Surrogate-model predictions

Calculations on Au migration by the vacancy mechanism in TiN (Fm-3m) (rock-salt, on N's site, paired with a vacancy of N) with estimated DFT (r2SCAN) yield a migration barrier of 3.6 eV.
Calculations on a complex of Ag incorporated on the Zn sublattice and Sn incorporated on the Zn sublattice in InGaZnO4 (P2/m) (ordered arrangement of the alloy atoms) with surrogate hybrid DFT (HSE06) yield a binding energy (positive if they attract) (Ag_Zn(-1) + Sn_Zn(+2) → Ag_Zn–Sn_Zn(+1)) of 0.77 eV.
Calculations on a complex of P incorporated on the O sublattice and Ta incorporated on the La sublattice in A-La2O3 with ML-hybrid DFT (HSE06) (remark: shallow levels aren't counted) yield a transition level above valence band (-1/-3) of 5.13 eV.
With ML-hybrid DFT (HSE06), we obtain for C on O's site next to interstitial O in α-quartz SiO2 (P3221) (remark: shallow levels aren't counted) a transition level above valence band (-2/-4) of 7.21 eV.
With ML-predicted hybrid DFT (HSE06), we obtain for a complex of Cd incorporated on the Hf sublattice and a vacancy on the O sublattice in monoclinic HfO2 (P21/c) (remark: shallow levels aren't counted) a transition level below conduction band (0/-2) of 1.49 eV.
With ML-hybrid DFT (HSE06), we obtain for a complex of B incorporated on the Ge sublattice and I incorporated on the Ge sublattice in zinc-blende Si0.5Ge0.5 (ordered arrangement of the alloy atoms) a binding energy (positive if they attract) (Fermi level at the valence band's top) of 0.72 eV.
Calculations on Ag on Si's site next to Be on Si's site in β-Si3N4 (P63/m) with surrogate hybrid DFT (HSE06) yield a binding energy (positive if they attract) (Ag_Si(-2) + Be_Si(-2) → Ag_Si–Be_Si(-4)) of -1.33 eV.
Calculations on a complex of Mn incorporated on the Ga sublattice and P incorporated on the N sublattice in wurtzite GaN (P63mc) with ML-hybrid DFT (HSE06) yield a binding energy (positive if they attract) (Mn_Ga(0) + P_N(0) → Mn_Ga–P_N(0)) of 0.64 eV.